Surrogate-model predictions

Pm-3m NbIr3(110) on Fd-3m La2Zr2O7(110) by estimated r²SCAN+rVV10 (remark: this method failed a lab check: work of separation) → work of separation 1.69 J/m²
HfB₂ (112̄0) (P6/mmm)/NdNbO₄ (010) (C2/c) junction by estimated r²SCAN+rVV10 (remark: this method failed a lab check: work of separation) → work of separation 1.83 J/m²
Ti₃Se₄ (101̄0) (P6₃/m)/Ta₂Te₃ (201̄) (C2/m) junction by estimated r²SCAN+rVV10 → work of separation 0.94 J/m²
Au (100) (Fm3̄m)/PdGe (011) (Pnma) junction by estimated r²SCAN+rVV10 → work of separation 2.25 J/m²
Fe₄N (111) (Pm3̄m)/SnSe (100) (Pnma) junction by estimated r²SCAN+rVV10 (remark: this method failed a lab check: work of separation) → work of separation 1.96 J/m²
MgB₂ (101̄0) (P6/mmm)/AlInAs₂ (001) (P4̄m2) [zincblende (100)] junction by estimated r²SCAN+rVV10 (remark: this method failed a lab check: work of separation) → work of separation 1.54 J/m²
Li (110) (Im3̄m)/Mo₅Ge₃ (110) (I4/mcm) junction by estimated r²SCAN+rVV10 → work of separation 2.27 J/m²
Pm-3m YbIn(111) on Pm-3m TiIr3(100) by estimated r²SCAN+rVV10 → work of separation 3.54 J/m²
Ni₂Ge (101) (Pnma)/Ti (0001) (P6₃/mmc) junction by estimated r²SCAN+rVV10 → work of separation 4.47 J/m²
NbGe₂ (101̄1) (P6₂22)/As₂Te₃ (001) (C2/m) junction by estimated r²SCAN+rVV10 (remark: this method failed a lab check: work of separation) → work of separation 1.22 J/m²
I41/amd ScPO4(100) on Immm Sr2PdO3(101) by estimated r²SCAN+rVV10 → work of separation 0.71 J/m²
P-3m1 Co2AlSi2(0001) on P-421m BaS3(101) by estimated r²SCAN+rVV10 (remark: this method failed a lab check: work of separation) → work of separation 1.07 J/m²
P21/c XeF4(10-2) on Pnma YScO3(100) by estimated r²SCAN+rVV10 → work of separation 2.06 J/m²
C2/m NbAs2(20-1) on Fd-3m MgCu2(100) by estimated r²SCAN+rVV10 → work of separation 2.26 J/m²
HfW₂ (111) (Fd3̄m)/PrBr₃ (112̄0) (P6₃/m) junction by estimated r²SCAN+rVV10 (remark: this method failed a lab check: work of separation) → work of separation 1.06 J/m²
I4/mcm Mo5Ge3(100) on P2/c ScNbO4(010) by estimated r²SCAN+rVV10 (remark: this method failed a lab check: work of separation) → work of separation 1.33 J/m²
PtSi (011) (Pnma)/HfO₂ (001) (P4₂/nmc) junction by estimated r²SCAN+rVV10 (remark: this method failed a lab check: work of separation) → work of separation 1.42 J/m²
NiS (101̄1) (R3m)/MoO₂ (100) (P4₂/mnm) junction by estimated r²SCAN+rVV10 → work of separation 1.45 J/m²
Hf (0001) (P6₃/mmc)/VB (010) (Cmcm) junction by estimated r²SCAN+rVV10 → work of separation 5.25 J/m²
RuAl(110) on V-ended SrVO3(001) (cubic perovskite structure) by estimated r²SCAN+rVV10 (remark: this method has passed no lab check, and failed one on pairs that react) → work of separation 1.92 J/m²
TbAs (100) (Fm3̄m)/CuAl₂ (110) (I4/mcm) junction by estimated r²SCAN+rVV10 → work of separation 1.4 J/m²
TaN (112̄0) (P6̄m2)/MoSe₂ (0001) (P6₃/mmc) junction by estimated r²SCAN+rVV10 (remark: this method failed a lab check: work of separation) → work of separation 1.21 J/m²
Co₂FeAl (110) (Fm3̄m)/PbBrF (001) (P4/nmm) junction by estimated r²SCAN+rVV10 (remark: this method failed a lab check: work of separation) → work of separation 0.71 J/m²
Cu (001)/MnP-structured NiGe (111) interface by estimated r²SCAN+rVV10 (remark: this method has passed no lab check, and failed one on pairs that react) → work of separation 2.71 J/m²